These calculated values have been blurred a little, so none is exact.

For the (+/0) thermodynamic transition level above the valence band edge of substitutional Fe on the Ga site in β-Ga2O3 (C2/m), approximate hybrid DFT (HSE06) yields 0.8 eV.
In the approximate r2SCAN with HSE06 band edges description of ZnO(000-1) with a Ti2Pd overlayer (remark: this method failed its lab check), the electron barrier height is about -0.61 eV.
We report the approximate r2SCAN+rVV10 with HSE06 band edges ΔEc (SiO2 relative to ZnS) for a SiO2(110) [I-42d]/hexagonal ZnS(0001)A [4H polytype] heterostructure as about 1.80 eV.
The approximate HSE06 + SOC functional places the segregation energy relative to the bulk for Ga_Si at the a-Ti0.33(Si,Ge)0.67/Si0.5Ge0.5 contact (sample 4, plane 5, site 1, neighbours: 1 Ge, 3 Si) at about -0.31 eV.
If you need the ΔEv (CaCd2As2 relative to CuAlS2) for a CaCd2As2(0001)/CuAlS2(110) heterostructure, approximate r2SCAN+rVV10 with HSE06 band edges gives 1.6 eV.
We consider the AlAs/GaAs(001) heterojunction with an interfacial N_As defect (0.78×10¹⁴ per cm²), for which the approximate DFT (r2SCAN) shift in band alignment of AlAs with respect to GaAs is -0.01 eV.
System: F on N's site next to F on N's site in wurtzite GaN (P63mc); functional: approximate hybrid DFT (HSE06); (2+/0) thermodynamic transition level below the conduction band edge: 0.20 eV.
In the approximate r2SCAN+rVV10 description of 1L GaSe on a Pd(110) electrode, the unrelaxed work of separation W_sep is 1.23 J m-2.
